Q: What does ML-r2SCAN+U give for monoclinic TiBe₂Ru₃O₉ in C2/m, no. 12?
A: The estimated energy gap is 0.04 eV.

Task: estimate the ML-r2SCAN+U result for orthorhombic Co₃Pt₄O₈Cl₆ in I2₁2₁2₁, no. 24 (remark: without LO-TO splitting).
Answer: ω_max(Γ) 712 1/cm

Task: estimate the ML-r2SCAN+rVV10 with HSE06 band edges result for P63/mmc Cd(10-10) on Fm-3m MgSe(100) (remark: this method failed a lab check).
Answer: Schottky barrier Φ_n 0.81 eV

Q: What does ML-r2SCAN with HSE06 band edges give for a film of PdCoO₂ on 4H-SiC(0001̄) (remark: this method failed a lab check)?
A: The Schottky barrier Φ_n is 1.76 eV.

Q: What does ML-r2SCAN meta-GGA give for a (0001) slab of hexagonal In₂ULu₄S in P6̄m2, no. 187?
A: The WF is 3.59 eV.

Q: What does ML-HSE06 hybrid DFT give for SnAs2O7 in P212121?
A: The estimated energy gap is 4.57 eV.

Q: What does ML-r2SCAN+U on a learned potential's paths give for Ca migration by the interstitial mechanism in CaMg2Fe(PO4)3 in Imma (charge: 2, path: the easiest)?
A: The activation barrier for hopping is 0.27 eV.

Q: What does ML-r2SCAN meta-GGA give for a (010) slab of orthorhombic Nd₂Fe₃RuSi₄ in C222, no. 21?
A: The surface energy γ is 1.58 J/m².

Q: What does ML-r2SCAN, quasi-harmonic to first order give for rhombohedral DyInS₂ in R3̄m, no. 166?
A: The r²SCAN orientation-averaged coefficient of linear thermal expansion at 300 K is 17.9 ×10⁻⁶ K⁻¹.

Task: estimate the ML model of a learned potential result for amorphous La52Ti28Si20 oxide.
Answer: ρ 5.11 g/cm³

Q: What does ML-r2SCAN meta-GGA give for cubic Na₂CaSiO₄ in P2₁3, no. 198?
A: The hole effective mass m_p* is 14.7 m_0.

Task: estimate the ML-r2SCAN+rVV10 result for a (010) slab of orthorhombic CdAmTiSbO₇ in Imma, no. 74.
Answer: VBM depth below vacuum 5.08 eV

Task: estimate the ML-HSE06+SOC result for the InAs₀.₄₃₇₅P₀.₅₆₂₅/In₀.₆₈₇₅Ga₀.₃₁₂₅As heterojunction (substrate: Ge(001)) (remark: this method failed a lab check).
Answer: CBM of the second layer relative to the first layer -0.18 eV

Task: estimate the ML-TASK result for orthorhombic Y₃WO₆(BO₃) in Cmm2, no. 35.
Answer: estimated energy gap 4.10 eV

Q: What does ML-r2SCAN meta-GGA give for tetragonal CeV₄O₁₂ in I4₁/acd, no. 142?
A: The modulus of elasticity in shear is 23.4 GPa.

Q: What does ML-r2SCAN meta-GGA give for a (012) slab of orthorhombic Hf₄GeSi₇ in I2₁2₁2₁, no. 24?
A: The WF is 4.19 eV.

Q: What does ML-DFT (PBEsol) give for triclinic Zr₃Ta₂Mn₄Ga in P1, no. 1?
A: The B_0 is 182 GPa.

Task: estimate the ML model of a dielectric-dependent hybrid+SOC result for the K₀.₅Ag₀.₅NbO₃/Ba₀.₅Sr₀.₅Ti₀.₂₅Ge₀.₇₅O₃ heterojunction (substrate: LaAl₀.₇₅Ga₀.₂₅O₃(001)) (remark: this method failed a lab check).
Answer: VBM of the first layer relative to the second layer 0.57 eV

Task: estimate the ML-HSE06 hybrid DFT result for monoclinic Ru₂Te₃P in Pm, no. 6.
Answer: estimated energy gap 0.00 eV

Task: estimate the ML-r2SCAN meta-GGA result for rhombohedral Al₂Mn₃CoSi₂ in R3m, no. 160.
Answer: B_0 132 GPa

Task: estimate the ML-HSE06 hybrid DFT result for Si₀.₅₇Sc₀.₄₃O₁.₇₈₅ glass (remark: a learned potential made the glass).
Answer: estimated E_gap (incl. tail states) 5.58 eV

Q: What does ML-r2SCAN meta-GGA give for a dilute Te impurity in cubic Mn in P4₁32, no. 213?
A: The solution energy referenced to the solute's elemental chemical potential is 0.26 eV.

Q: What does ML-r2SCAN meta-GGA give for a (110) slab of tetragonal Co₄Pt₅ in I4/mmm, no. 139?
A: The surface energy γ is 1.91 J/m².

Task: estimate the ML-r2SCAN meta-GGA result for monoclinic Nb₂Ti₃Si₄ in P2₁/c, no. 14.
Answer: plasma energy 2.92 eV

Task: estimate the ML model of the study of adsorption in HSE06+D4 (starting from r2SCAN's structures) result for the (023) surface of Sc2Mg in Cmcm.
Answer: CO adsorption energy (HSE06+D4) -3.66 eV

Q: What does ML-r2SCAN with HSE06 band edges give for an Al substitutional on Sn (Al_Sn) in tetragonal Ta₂FePtSn₂ in I4̄2d, no. 122 (remark: further charges may be stable)?
A: The E(-/0) - E_VBM is 0.06 eV.

Q: What does ML-r2SCAN meta-GGA give for Sn₀.₆₄W₀.₃₆O₂.₃₆ glass (remark: a learned potential made the glass)?
A: The dielectric constant κ (static) is 13.1.

Task: estimate the ML-r2SCAN meta-GGA result for the (101) surface of Ti5TaAlSnO in Pmn21.
Answer: surface energy γ 1.86 J/m²

Task: estimate the ML-r2SCAN on a learned potential's paths result for Ag migration by the vacancy mechanism in Ag2SnSe3 in Imm2 (path: the easiest).
Answer: activation barrier for hopping 0.37 eV

Task: estimate the ML-r2SCAN+rVV10 result for a (010) slab of monoclinic K₄Ba₂GeP₄ in Cc, no. 9.
Answer: VBM depth below vacuum 2.06 eV

Task: estimate the ML-r2SCAN with HSE06 band edges result for a film of titanium trialuminide on germanium(111) (remark: this method failed a lab check).
Answer: Schottky barrier Φ_n 0.53 eV

Q: What does ML-r2SCAN+rVV10 with HSE06 band edges give for the gold(111)–1L-PtSe₂ interface (remark: this method failed a lab check)?
A: The Schottky barrier Φ_n is 0.80 eV.